Rough figures, taken from calculations and perturbed at random.

What does approximate HSE give for the binding energy (positive if they attract) (between neutral defects) of the Hᵢ-Y_Ca complex in fluorite calcium fluoride? 4.15 eV.
System: N on P's site next to a vacancy of Ga in zinc-blende GaP (F-43m) (remark: N_P–v_Ga can rearrange into a lower defect; v_Ga can rearrange into a lower defect); functional: approximate HSE; binding energy (positive if they attract) (between neutral defects): about -0.21 eV.
For a system consisting of the Ge(111)/Pd₅In₃ interface (remark: this method failed its lab check), the approximate r²SCAN with HSE06 band edges hole barrier is 0.3 eV.
Next is F on O's site next to Zn on Al's site in alpha-Al2O3 (R-3c), where approximate HSE puts the binding energy (positive if they attract) (between neutral defects) at about 7.9 eV.
When largely disordered BePt in contact with a-ZrO₂ (remark: a learned potential made the glass) is treated with approximate r²SCAN, the unrelaxed work of separation is 2.58 J/m².
For reference, the approximate r²SCAN migration barrier (along [0 0 1]) for Zr migration by the vacancy mechanism in TiO2 (P42/mnm, rutile, on Ti's site, paired with a vacancy of Ti, charge -4) is about 2.68 eV.
Within the approximate HSE approximation, the binding energy (positive if they attract) (between neutral defects) for Si on Hf's site next to interstitial H in HfO2 (Pca21) takes the value 1.0 eV.
The binding energy (positive if they attract) (between neutral defects) obtained with approximate HSE for B on Si's site next to P on C's site in 4H-SiC (P63mc) (remark: B_Si–P_C(0) can rearrange into a lower defect) is about 4.53 eV.
The approximate r²SCAN functional places the migration barrier (in all three dimensions) for Ge interstitial migration in zinc-blende boron arsenide (net charge 0) at about 2.29 eV.
Turning to Pnma Ba₃GeO(010)/Pmc2₁ AlGaN₂(100) [wurtzite (11-20)], the approximate r²SCAN+rVV10 with HSE06 band edges conduction offset (film less substrate) amounts to -0.14 eV.
For a system consisting of sulfur substituted for germanium or silicon at the interface of Si₀.₇₅Ge₀.₂₅ grown on Si(001) (1.69 x 10^14 cm^-2) (remark: the alloy is an ordered stand-in), the approximate HSE energy relative to the main interface site (in place of Ge, in the interior of Si0.75Ge0.25) is about 0.0 eV.
Evaluating the migration barrier (in all three dimensions) for Co-vacancy-assisted migration of Co-site Ge in hcp cobalt with approximate r²SCAN gives 0.43 eV.
With approximate HSE, the segregation energy (from the interior of Si) for Sn substituting for Si at the interface between GaP and the Si(001) substrate (1.69 x 10^14 cm^-2) is -0.06 eV.
The short answer is that the approximate r²SCAN+rVV10 with HSE06 band edges conduction offset (film less substrate) for F-43m GaN(110) on P4/nmm BaHI(001) is about -0.20 eV.
The approximate HSE number for the binding energy (positive if they attract) (between neutral defects) of Ge on Si's site next to P on Si's site in 4H-SiC (P63mc) is about 0.39 eV.
The migration barrier (in all three dimensions) for Pd migration by the interstitial mechanism in GaP (F-43m, zinc-blende, charge 0), according to approximate HSE, is 0.28 eV.
